## Y2Pd2Ir (C2/c)
ML-DFT-r2SCAN results
remark: probably metallic, and in good metals electrons carry most of the heat
minimum phonon thermal conductivity: 0.60 W/(m·K)

## In3PPt5 (P63/mcm)
ML-DFT-r2SCAN results
remark: probably metallic, and in good metals electrons carry most of the heat
minimum phonon thermal conductivity: 0.60 W/(m·K)

## Fe7Hf (Fm-3m)
ML-DFT-r2SCAN results
remark: probably metallic, and in good metals electrons carry most of the heat
minimum phonon thermal conductivity: 1.0 W/(m·K)

## PrHfGe (I4/mmm)
ML-DFT-r2SCAN results
remark: probably metallic, and in good metals electrons carry most of the heat
minimum phonon thermal conductivity: 0.57 W/(m·K)

## Ti6AlIn2SiSn2 (Pmm2)
ML-DFT-r2SCAN results
remark: probably metallic, and in good metals electrons carry most of the heat
minimum phonon thermal conductivity: 1.0 W/(m·K)

## Rh4WZn (F-43m)
ML-DFT-r2SCAN results
remark: probably metallic, and in good metals electrons carry most of the heat
minimum phonon thermal conductivity: 1.1 W/(m·K)

## Fe2OSc2Sn2 (I4/mmm)
ML-DFT-r2SCAN results
remark: probably metallic, and in good metals electrons carry most of the heat
minimum phonon thermal conductivity: 0.8 W/(m·K)

## Ca4Ir2Mg3 (C2/m)
ML-DFT-r2SCAN results
remark: probably metallic, and in good metals electrons carry most of the heat
minimum phonon thermal conductivity: 0.51 W/(m·K)